| Compound | Symmetry | System | Theory | Remark | Result |
|---|---|---|---|---|---|
| copper gallium selenide (CuGa3Se5) | P1, No. 1 | neutral Cu-site vacancy | ML-r2SCAN+rVV10 | - | change in net magnetic moment per vacancy 0.00 Bohr magnetons |
| BiInO3 | Pcca | - | ML-r2SCAN shifted to the HSE06 gap | - | α_direct at λ = 589 nm 0 per μm |
| Ca2AuIr3Ge4 | P-4m2 | - | ML-r2SCAN meta-GGA | - | density of states at the Fermi energy including spin-orbit interaction 0.51 per eV per atom |
| InSe(0001) [P-6m2] covered by tetragonal Ti5Te4(110) | - | - | ML-r2SCAN+rVV10 with HSE06 band edges | this method failed a lab check | Schottky barrier height for holes 1.3 eV |
| LiRuCl6 | C2/m | - | ML-r2SCAN + SOC | - | E_g (r2SCAN+SOC) 0.8 eV |
| NbFe3GePd3F3 | P6_3/mcm, No. 193 | - | ML-r2SCAN meta-GGA | - | root-mean-square Fermi velocity 3.0 ×10⁵ m/s |
| yttrium ruthenium phosphide (YRuP2) | Pnma, No. 62 | - | ML-r2SCAN meta-GGA | - | elastic modulus c66 82 GPa |
| Ag4Ge4TeS3 | Pnma | at 300 K | ML-r2SCAN meta-GGA | - | phononic thermal diffusivity 0.33 mm²/s |
| manganese tungsten telluride (Mn2WTe6) | R-3, No. 148 | - | ML-r2SCAN+rVV10 | - | energy of the lowest non-ferromagnetic order relative to the ferromagnetic state 6 meV per magnetic atom |
| zinc gallium rhodium oxide (ZnGaRhO4) | Imma, No. 74 | - | ML-r2SCAN shifted to the HSE06 gap | - | direct-transition absorption onset at α = 10 × 10⁴ cm⁻¹ 4.2 eV |
| Y-La-Pd compound YLaPd | Cmcm, No. 63 | - | ML-r2SCAN+rVV10 | - | imaginary relative permittivity (2nk) at 633 nm 17 |
| Cu6Si6H2Cl4O15 | P-4, No. 81 | - | ML-r2SCAN meta-GGA | - | lattice vibrational free energy at 600 K -25 meV atom⁻¹ |
| BaVS3 | Cc | - | ML-r2SCAN and HSE06 | - | energy harvesting figure of merit in the optimum orientation 1.4 GPa |
| tungsten copper silicide (WCuSi2) | Cm, No. 8 | - | ML-r2SCAN meta-GGA | - | tensile modulus 296 GPa |
| YBi3Se6 | P21/m | - | ML-r2SCAN+rVV10 | - | bulk modulus under hydrostatic loading 41 GPa |
| HCdB3O6 | C2/c, No. 15 | - | ML-r2SCAN shifted to the HSE06 gap | - | optical constant n at 589 nm 1.7 |
| C13H19NO2 | Cc | - | ML-r2SCAN+rVV10 | - | estimated minimum vertical gap between the valence and conduction bands 4.1 eV |
| Zr-Mg-Zn compound Zr3Mg3Zn2 | P-62m, No. 189 | - | ML-r2SCAN meta-GGA | - | Re ε_r at 633 nm wavelength -5 |
| sodium tin bromide (Na2SnBr6) | P2_1/c, No. 14 | - | ML-r2SCAN+rVV10 | - | splitting of the top two valence bands 0.00 eV |
| KCaAgHgAs2 | Cm, No. 8 | - | ML-DFT (PBEsol) | - | N(E_F) 0.016 per eV per atom |
| H2PdO2 | Immm, No. 71 | - | ML-r2SCAN meta-GGA | - | tensile modulus 61 GPa |
| Zr2Nb4Ge3C3 | C2/c, No. 15 | - | ML-r2SCAN meta-GGA | - | lowest plasma frequency ω_p 3.0 eV |
| Y4B3In | P4/mmm, No. 123 | - | ML-r2SCAN meta-GGA | - | negative of the ratio of the real to the imaginary part of the permittivity at 633 nm 0.0 |
| Ba-Y-Au compound BaYAu2 | Pmn2_1, No. 31 | - | ML-r2SCAN meta-GGA | - | imaginary part of the interband dielectric function at 0.5 eV 62 |